Estimates, from a fitted model

For each compound: ML-estimated shear modulus [GPa]; ML-estimated thermal conductivity [W/(m K)]
Pr4Eu2Zr4CuO18, 71 2.47
Rb4GeCl6, 6.9 0.52
Ba0.96Eu0.04, 5.5 6.2
V0.9Mn0.1, 56 24.1
S2Tb, 47.4 2.42
Tb2Te3, 27.5 1.06
LiFe0.39Mn0.61PO4, 43.7 2.51
Ta2SF14, 7.0 0.93
NiCe2Ge2, 39.5 2.06
SnSrAs2, 21.3 1.74
CoCsBr3, 7.0 0.76
Al6Cd5O14, 54 5.8
AlB2Zr3, 97 22.7
Ba6HgB4S13, 16.5 0.80
Co2Fe5Ce2, 37.3 7.3
Mn1.6Cr0.4GeC, 79 11.0
GeCl2, 9.1 1.57
CeIr2B6, 131 13.7
TaCrS4, 32.3 5.4
Ru5Mo4Nb, 97 26.3
Fm-3m YRbO2, 53 4.13
PbNiS3, 23.4 1.64
Fe2TbSb2, 35.2 6.4
NiEu2P2, 39.2 3.10
V4Tl3K2CsO14, 14.4 1.04
Ti3Si0.8Ge0.2C2, 139 35.4
SiNiIr, 86 6.7
P4/nmm PrGePd, 34.4 5.9
Y(OI)3, 14.2 1.57
Na3Fe5S9, 13.3 3.64
Y5Tc4Ni3, 30.6 6.6
Cd3InHf4, 45.8 21.2